Neural-network predictions for known or invented materials (not first-principles results):

ML-DFT-r2SCAN run on La₁₆Ga₄PdPt (#12) finished: interband ε_2 averaged over 800–2500 nm = 51.7
ML-r2SCAN+U run on CrSn₂F₆ (#2) finished: estimated a_V (lowest direct gap) = 2.01 eV
ML-DFT-r2SCAN run on Y2Ga3S (Cm) finished: bandwidth of hyperbolic dispersion = 0.000 eV
ML-r2SCAN+rVV10 run on Y₆Cu₂SbSe₃ (#12) finished: Poisson ratio = 0.260